Estimates from a network trained on simulations (not first-principles results)

- C6H15NO4 [P-3]: ML-r²SCAN average linear thermal expansion coefficient at room temperature 25.2 10⁻⁶/K
- monoclinic La2O3 [P21/c, No. 14]: ML-r2SCAN, quasi-harmonic to first order mean linear thermal expansion coefficient at room temperature from r2SCAN 8.9 10⁻⁶/K
- hexagonal Nb4In3SnIr4 [P-62m, No. 189]: ML-r2SCAN, quasi-harmonic to first order mean linear thermal expansion coefficient at room temperature from r2SCAN 7.6 10⁻⁶/K
- V6MnGe [P312]: ML-r2SCAN, quasi-harmonic to first order mean linear thermal expansion coefficient at room temperature from r2SCAN 8.6 10⁻⁶/K
- cubic SnS [F-43m, No. 216]: ML-r2SCAN, quasi-harmonic to first order mean linear thermal expansion coefficient at room temperature from r2SCAN 10.3 10⁻⁶/K
- monoclinic La4YPd8Au2 [C2/m, No. 12]: ML-r²SCAN average linear thermal expansion coefficient at room temperature 12.7 10⁻⁶/K
- Ta5Te8 [C2/m]: ML-r2SCAN, quasi-harmonic to first order mean linear thermal expansion coefficient at room temperature from r2SCAN 11.1 10⁻⁶/K
- TaZn3 [I-4m2]: ML-r²SCAN average linear thermal expansion coefficient at room temperature 11.4 10⁻⁶/K
- monoclinic Fe2Si8Ge6As3P3 [P2, No. 3]: ML-r²SCAN average linear thermal expansion coefficient at room temperature 5.8 10⁻⁶/K
- hexagonal CaSi4O9 [P-6c2, No. 188]: ML-r²SCAN average linear thermal expansion coefficient at room temperature 2.9 10⁻⁶/K
- Gd2S3 [R-3c]: ML-r2SCAN, quasi-harmonic to first order mean linear thermal expansion coefficient at room temperature from r2SCAN 6.9 10⁻⁶/K
- Fe4Ni3InMo16 [P4/mmm]: ML-r2SCAN, quasi-harmonic to first order mean linear thermal expansion coefficient at room temperature from r2SCAN 7.1 10⁻⁶/K
- Rh2CuZn8 [Immm]: ML-r2SCAN, quasi-harmonic to first order mean linear thermal expansion coefficient at room temperature from r2SCAN 16.2 10⁻⁶/K
- orthorhombic MgIrGa [Pmm2, No. 25]: ML-r²SCAN average linear thermal expansion coefficient at room temperature 11.2 10⁻⁶/K
- triclinic Sc3GaIrO9 [P-1, No. 2]: ML-r²SCAN average linear thermal expansion coefficient at room temperature 6.7 10⁻⁶/K
- rhombohedral Cu3RhO6 [R3, No. 146]: ML-r2SCAN, quasi-harmonic to first order mean linear thermal expansion coefficient at room temperature from r2SCAN 8.2 10⁻⁶/K
- tetragonal NbN [I4/m, No. 87]: ML-r²SCAN average linear thermal expansion coefficient at room temperature 4.3 10⁻⁶/K
- La2GeS5 [P4mm]: ML-r2SCAN, quasi-harmonic to first order mean linear thermal expansion coefficient at room temperature from r2SCAN 12.5 10⁻⁶/K
- SrRuZn3 [C2/m]: ML-r²SCAN average linear thermal expansion coefficient at room temperature 13.6 10⁻⁶/K
- Sr3CdMo8O16 [Pc]: ML-r2SCAN, quasi-harmonic to first order mean linear thermal expansion coefficient at room temperature from r2SCAN 5.7 10⁻⁶/K
- triclinic C8H8ClNO6 [P-1, No. 2]: ML-r2SCAN, quasi-harmonic to first order mean linear thermal expansion coefficient at room temperature from r2SCAN 21.8 10⁻⁶/K
- La2FeN3 [Immm]: ML-r2SCAN, quasi-harmonic to first order mean linear thermal expansion coefficient at room temperature from r2SCAN 9.0 10⁻⁶/K
- C3H7N3O5 [C2/c]: ML-r²SCAN average linear thermal expansion coefficient at room temperature 22.4 10⁻⁶/K
- orthorhombic Mo2C [Pnnm, No. 58]: ML-r2SCAN, quasi-harmonic to first order mean linear thermal expansion coefficient at room temperature from r2SCAN 5.5 10⁻⁶/K